Estimates, from a fitted model

Columns: ML-estimated coefficient of thermal expansion [10⁻⁶/K]; ML-estimated enthalpy of formation [eV/atom]; ML-estimated Debye temperature θ_D [K]; ML-estimated coefficient of thermal conductivity [W/(m K)]; ML-estimated highest phonon frequency [cm⁻¹]
SrAl2Ti2O8: 4.3 -3.37 467 2.40 950
YNO4: 14.4 -1.79 434 4.41 1331
P4/nmm CsPbBrO: 28.9 -1.50 110 0.60 459
Mg2HNO5: 17.5 -1.75 489 3.18 3085
Cs2RuH4: 26.7 -0.28 156 1.04 1683
MgAg0.665Cu0.285Sb: 19.3 -0.28 244 3.69 218
GdO: 11.8 -3.13 366 16.0 293
Y15GdO24: 8.3 -3.94 478 6.9 617
PCu: 12.9 -0.13 346 18.0 413
ScTi6SiB4: 8.2 -0.76 683 25.0 653
MnFeNi3: 12.0 -0.13 407 37.8 288
Na2Si2BiRh3O11: 10.0 -1.86 428 2.46 937
La2Pd: 13.2 -0.58 160 3.69 133
K2NiV2O7: 19.0 -2.24 348 2.14 955
Zn0.714Ga0.193As0.002S: 7.3 -1.03 332 6.4 364
Ni4As2O9: 10.1 -1.45 536 8.1 823
K0.2Na0.8Cl: 39.1 -2.16 292 3.81 194
MnO5W: 6.8 -2.03 412 3.92 960
LiSr2BBe4Si3: 12.7 -0.27 525 10.3 778
Sr0.7Ho0.3: 21.2 0.04 145 4.47 112
Ca0.001SiPb0.999O3: 11.1 -2.36 317 2.07 1082
CsMn0.2Fe0.8Ru: 22.5 0.18 134 5.1 381
Ba2CeCu2N4: 12.0 -0.80 309 3.10 726
Na0.98Fe0.76Co0.24O2: 10.9 -1.76 474 4.85 626
P-3m1 Sr3Ta2MnO9: 8.2 -3.18 411 2.14 840
CsZrMnF7: 15.8 -3.56 290 1.23 606
O6P2B: 15.2 -2.49 569 8.5 1304
CrGa0.08B0.92O3: 5.9 -2.52 792 13.9 1235
CoAg2: 18.5 0.22 252 62 217
Sc0.99Er0.01: 10.2 -0.14 344 15.7 232
LiAl5Se8: 11.8 -1.16 258 2.40 448
Ba2Ta4Ni3Br6O30: 18.0 -1.35 302 1.83 909